Predictions of a model fitted to DFT for materials that may not exist (not simulated directly).

ML-r2SCAN+rVV10 gives Cd2In2Si3Rh3Se8 in P-1 a shear modulus of 25.4 GPa.

ML-r2SCAN+rVV10 predicts that Zr(0001) on Na2O(111) (antifluorite structure) (remark: this method failed a lab check) has a separation work of 0.60 J m-2.

ML-HSE06 gives a neutral O vacancy defect (Va_O) in Ba3In2(VO4)4 in P2_1/c (O-rich) a formation energy E_f of 4.21 eV.

ML-r2SCAN gives Sr2Rh3Sn5 in P6_3 an ω_p of 2.56 eV.

ML-r2SCAN with HSE06 band edges predicts that Ru incorporated on the Nb sublattice (Ru_Nb) in CuNbO3 in C2/m (under the most favorable growth conditions for the defect) (remark: further charges may be stable) has a defect formation enthalpy with the Fermi energy at midgap of 0.40 eV.

ML-r2SCAN predicts that Ta4Ru5Rh in C2/m has an ω_p of 3.08 eV.

ML-r2SCAN and r2SCAN+rVV10 gives BiSCl in Pnma a static relative permittivity of 38.9.

ML-r2SCAN+rVV10 predicts that the AgMg(110)/rutile-type SnO2(100) interface (remark: this method failed a lab check) has a separation work of 2.03 J m-2.

ML-r2SCAN+rVV10 gives InPO4(011) (Cmcm) on BaSiN2(010) (Cmce) (remark: this method failed a lab check) an ideal work of separation (W_sep) of 0.89 J m-2.

ML-r2SCAN+U on a learned potential's paths gives vacancy-mediated La self-diffusion in LaLiO4 in C2/c (ion charge: 3, path: the easiest) an activation barrier for hopping of 2.18 eV.

ML-r2SCAN+rVV10 gives P63/mmc Ti2InN(0001) on Pnma ZrPtGe(001) (remark: this method failed a lab check) an ideal work of separation (W_sep) of 4.38 J m-2.

ML-HSE06 gives interstitial N in Ti4Sb6N12S in I-43m (remark: further charges may be stable) a (0/-) thermodynamic transition level above the valence band edge of 0.75 eV.

ML-RPBE predicts that the (100) surface plane of IrAu in I4_1/amd has an adsorption energy of atomic sulfur at the GGA-RPBE level of -1.22 eV.

ML-r2SCAN+rVV10 gives amorphous indium aluminum tin oxide (Al/(In+Al+Sn) = 0.34, Sn/(In+Al+Sn) = 0.24) (remark: a learned potential made the glass) a formation energy of -2.23 eV per atom.

ML-HSE06 predicts that Ba12Zr9Mo2O36 in R-3m has a clamped-ion dielectric permittivity ε(∞) of 4.34.

ML-r2SCAN with hybrid band edges gives Si with an a-B0.6Ga0.4O1.5 overlayer (remark: a learned potential made the glass; this method failed a lab check) a conduction band offset ΔE_c (positive if lower in Si) of 1.29 eV.

ML-HSE06 predicts that Mg on O's site in GaTaO4 in P2/c (remark: further charges may be stable) has a (0/-) thermodynamic transition level above the valence band edge of 4.31 eV.

ML-r2SCAN+U on a learned potential's paths predicts that O migration by the vacancy mechanism in GdNbO3 in Pnma (path: the easiest) has an activation barrier for hopping of 0.92 eV.

ML-r2SCAN predicts that the (203) surface plane of Li6MnS4 in P4_2/nmc has an ionization energy of 4.34 eV.

ML-r2SCAN+rVV10 predicts that PtIn2Se5 in I4_1 has an average electron effective mass of 0.60 mₑ.

ML-r2SCAN gives Fe4AlGeO8 in Cm a predicted E_g of 0.00 eV.

ML-r2SCAN+rVV10 gives a-Nb–Si–P (31 at.% Nb, 8 at.% Si and 61 at.% P) (remark: a learned potential made the glass) an E-modulus of 120 GPa.

ML-r2SCAN+rVV10 with HSE06 band edges predicts that the monolayer α-In2Se3 (tetrahedral In down)/Al(110) interface (remark: this method failed a lab check) has a Schottky barrier height for electrons of 0.15 eV.

ML-HSEsol predicts that TiZn8Sn7Sb16 in I-4 has a predicted E_g of 0.69 eV.

ML-HSE06 predicts that amorphous silicon aluminum lanthanum oxide (Al/(Si+Al+La) = 0.3, La/(Si+Al+La) = 0.02) (remark: a learned potential made the glass) has a predicted bandgap energy with band tails included of 5.84 eV.

ML-r2SCAN+U and HSE06 predicts that NiZr2O5 in Cmce has a static relative permittivity of 16.0.

ML-r2SCAN with HSE06 band edges predicts that vanadium incorporated on the W sublattice in Sr3WO6 in R-3 (under the most favorable growth conditions for the defect) (remark: further charges may be stable) has a defect formation enthalpy with the Fermi energy at midgap of 1.22 eV.

ML-r2SCAN gives Ag2CdSiS4 in Pc an average electron effective mass of 0.228 mₑ.

ML-r2SCAN gives Co–W–B metallic glass (68 at.% Co, 10 at.% W and 22 at.% B) (remark: a learned potential made the glass) a density of 10.03 g/cm3.

ML-r2SCAN+rVV10 predicts that the (110) surface plane of AgCdInS3 in I-42d has an ionization energy of 6.11 eV.

ML-r2SCAN gives Ba2Ta2O5N in Pmma a shear modulus of 112 GPa.

ML-r2SCAN+rVV10 with HSE06 band edges gives the monolayer PtS2/WSi2(110) interface (remark: this method failed a lab check) a Schottky barrier height for electrons of 1.09 eV.